Neither calculated nor measured, every value below is a machine-learned model's estimate of what the named method would find. Some random noise has been added.

Note that the ML-r2SCAN dopant segregation energy (positive if the dopant prefers the semiconductor interior to every interface site) for an extra Zr atom between lattice sites at the junction of Yb<sub>3</sub>Ge<sub>5</sub> and SiGe(001) (remark: an idealized interface) is -1.5 eV.
The short answer is that the ML-r2SCAN interfacial segregation energy (energy at the preferred interface site, taking the semiconductor interior as zero) for the B_Si substitutional defect at the interface of Si(111) with an overlayer of Zr<sub>2</sub>Si (relaxed from COD 2310931) (remark: an idealized interface) is -0.9 eV.
For one C atom in an interstitial position at the interface of Si(001) with an overlayer of CuS<sub>2</sub> (relaxed from COD 9000742) (remark: an idealized interface), the interface segregation energy expected from ML-r2SCAN is about -1.4 eV.
ML-r2SCAN segregation energy per dopant atom for interstitial B where Ti<sub>3</sub>Ga meets Si(111) (remark: an idealized interface): -2.9 eV.
The predicted dopant segregation energy (positive if the dopant prefers the semiconductor interior to every interface site) for F at an interstitial site at the interface that Ge(111) forms with Nb (remark: an idealized interface), using ML-r2SCAN, is -1.5 eV.
With exchange and correlation described by ML-r2SCAN, the solute segregation energy (energy with the dopant at its preferred interface site less that with it in the semiconductor) for Se substituting for Si at the junction of Pt<sub>2</sub>Si and SiGe(110) (remark: an idealized interface) is -1.8 eV.
The short answer is that the ML-r2SCAN best-site segregation energy for the C_Si substitutional defect at the buried interface of IrSi-covered Si(110) (remark: an idealized interface) is 0.1 eV.
In the ML-r2SCAN description of the NiSi/Ge(111) heterointerface hosting one Na atom in an interstitial position (remark: an idealized interface), the segregation energy per atom (most stable interface position minus a position inside the semiconductor) is -1.3 eV.
Modelling interstitial Co at the plane of contact between Ti<sub>5</sub>Si<sub>3</sub> (Mn5Si3 type) and Ge(001) (remark: an idealized interface) with ML-r2SCAN, one finds that the interface segregation energy (referenced to the dopant inside the semiconductor, negative if the best interface site attracts it) is -3.14 eV.
The entry for the W interstitial at the Cr (bcc)/Ge(001) interface (remark: an idealized interface) records the ML-r2SCAN bulk-to-interface segregation energy as about -3.8 eV.
As for the Pt_i defect at an interface site in the ZrPt<sub>3</sub>/Si(111) stack (remark: an idealized interface), the segregation energy per atom (most stable interface position minus a position inside the semiconductor) with ML-r2SCAN comes out at -3.0 eV.
Result for interstitial Sc placed at the Hf<sub>0.6</sub>Mg<sub>0.4</sub>O<sub>1.6</sub>-on-Si(001) interface (remark: an idealized interface; a learned potential made the glass), ML-r2SCAN level, segregation energy (minimum dopant energy over interface sites minus its energy within the semiconductor): -4.28 eV.
For the Pd interstitial at an interface site in the ScZn<sub>12</sub>/Si(111) stack (remark: an idealized interface), the interface segregation energy (lowest-energy interface site minus semiconductor bulk site) expected from ML-r2SCAN is -1.76 eV.
With ML-r2SCAN, the best-site segregation energy for an interface between Ti<sub>2</sub>Pd<sub>3</sub> and Si(001) containing an interstitial O atom (remark: an idealized interface) is -1.1 eV.
When an extra Pd atom between lattice sites at the interface of Ir<sub>2</sub>Si on Ge(001) (remark: an idealized interface) is treated with ML-r2SCAN, the segregation energy (best interface site versus semiconductor bulk, negative values favour pile-up) is -1.3 eV.
Density functional theory with ML-r2SCAN puts the interface segregation energy for the ScCu/Si(001) interface with an interstitial Mo atom (remark: an idealized interface) at about -2.4 eV.
Note on a single Zn atom replacing Si at the interface of CoSi on SiGe(001) (remark: an idealized interface): segregation energy with ML-r2SCAN is -1.09 eV.
Entry for the Ni<sub>2</sub>Si (Co2Si type)/Ge(001) heterointerface hosting the Si_Ge substitutional defect (remark: an idealized interface): ML-r2SCAN dopant segregation energy = -0.1 eV.
